Surrogate-model predictions for real and hypothetical materials (not simulated directly)

According to ML-HSE06, Sc5Pt3Se12 [C2] has a predicted band gap of 0.00 eV.

At the ML-HSE06 level, K2B2US4 [P-1] shows a predicted band gap of 2.05 eV.

According to ML-HSE06, Ni2ScTe3 [P2_1/m] has a predicted band gap of 0.00 eV.

According to ML-HSE06, Sr3TlBr [P2_1/m] has a predicted band gap of 0.00 eV.